compound, symmetry, case, theory, remark, result
(211) Nd2NiO4 surface, P4_2/ncm, from the bulk band edges, ML-r2SCAN+U, 4f levels left out, IP 4.69 eV
(010) Ce4U8H10C6Cl5 surface, Cm, -, ML-r2SCAN+rVV10, -, surface energy σ 1.05 J m-2
monolayer BiOI on Tl(10-10), -, -, ML-r2SCAN+rVV10, -, energy per unit area to separate the interface into unrelaxed slabs 0.32 J m-2
Li3Ca12Th2Se20, P-1, at 300 K, ML-r2SCAN+rVV10, -, κ_lat without phonon-isotope scattering 1.60 W/mK
ordered Mg0.5Hg0.5Te0.5Se0.5, P3m1, -, ML-HSE06 hybrid DFT, -, predicted band gap E_g 0.80 eV
(10-14) MgPdF6 surface, R-3, from the bulk band edges, ML-r2SCAN meta-GGA, -, IP 10.19 eV
amorphous Ta63Co37 oxide, -, -, an ML model of a learned potential, -, ρ 5.78 g/cc
amorphous SiO2/HfO2 with an oxide layer of 75% Lu and 25% Pa, -, -, ML-r2SCAN meta-GGA, a learned potential made the glass; this method failed a lab check; the HfO2 is largely crystalline, threshold voltage shift -0.128 V
Ca2ZrO4, Pbam, -, ML-r2SCAN meta-GGA, -, predicted band gap E_g 4.37 eV
"HfO2/Ca3Y interface, with 2 O/nm² at the interface", -, -, ML-r2SCAN meta-GGA, a learned potential made the glass; this method failed a lab check, EWF 3.28 eV
K2CuOsO6, I4/mmm, -, ML-r2SCAN+U, -, bulk modulus B_0 79 GPa
MgZr3N4, P6_3/mmc, "migration of the N vacancy, path: the easiest", ML-r2SCAN on a learned potential's paths, -, E_mig 2.97 eV